W$_{3}$O$_{8}$ [Pbam] by ML-HSE06 → estimated band-gap energy 0.0 eV
Ta$_{9}$Mo$_{2}$Rh$_{3}$C$_{5}$ [C2] by ML-HSE06 → estimated band-gap energy 0.0 eV
MgGe$_{2}$Se$_{5}$ [I4/mmm] by ML-HSE06 → estimated band-gap energy 0.3 eV
C$_{6}$H$_{4}$CuN$_{4}$O$_{2}$ [P2$_{1}$/c] by ML-DD-RSH-CAM with spin-orbit coupling → estimated band-gap energy 4.9 eV
SrPa$_{2}$N$_{4}$ [Fd-3m] by ML-HSE06 → estimated band-gap energy 3.1 eV
LaNbO4 [Cmc21] by ML-HSE06 → estimated band-gap energy 4.5 eV
CsNa$_{2}$SbSe$_{4}$ [I-42m] by ML-G0W0 with spin-orbit coupling → estimated band-gap energy 3.2 eV
Ta$_{2}$MoO$_{8}$ [Cm] by ML-HSE06 → estimated band-gap energy 3.4 eV